A machine-learned model estimated all of the following values to approximate the stated functional; they are not calculations or measurements. Some random noise has been added.

The ML-estimated DFT-r2SCAN segregation energy (energy change on moving the dopant from inside the semiconductor to its most stable interface site) for one platinum atom in an interstitial position placed at the Er3Si5-on-Si(110) interface (remark: an idealized interface) is -3.07 eV.
The ML-estimated DFT-r2SCAN result for the segregation energy of the platinum interstitial at the boundary between Ge(110) and a film of Zr3Si2 (remark: an idealized interface) is -3.1 eV.
The short answer is that the ML-estimated DFT-r2SCAN dopant segregation energy (positive if the dopant prefers the semiconductor interior to every interface site) for a single cobalt interstitial at an interface site in the amorphous Ga2O3/Si(100) stack (remark: an idealized interface; a learned potential made the glass) is -0.02 eV.
The binding energy of the added interstitial that ML-estimated DFT-HSE06 assigns to the vacancy-dopant cluster MgV in diamond-cubic Ge (Fd-3m, no. 227) after capturing one palladium atom in an interstitial position (remark: all defects neutral) is 2.1 eV.
For NbN(001) (rock salt structure) coated with Au(111), with 0.62 ML of fluorine at the boundary (remark: this method has passed no lab check, and failed one on pairs that react), the ML-estimated r2SCAN+rVV10 relaxed interfacial work of separation is 0.39 J m-2.
According to ML-estimated DFT-r2SCAN, the best-site segregation energy for a single germanium atom replacing Si at the boundary between Si(100) and a film of Na (bcc) (remark: an idealized interface) equals about -0.59 eV.
For Ag(001)/Sr-terminated SrHfO3(010) (orthorhombic perovskite structure) with 12.0 atoms of carbon per square nanometre between film and substrate (remark: this method failed a lab check: a work of adhesion's change between two substrates), the ML-estimated r2SCAN+rVV10 relaxed work of separation is 1.2 J m-2.
For the Eb (neutral pair from neutral constituents, isolated defects minus complex) of a Sb(N)-Au(Al) pair in aluminium nitride (AlN), ML-estimated DFT-HSE06 yields about 3.2 eV.
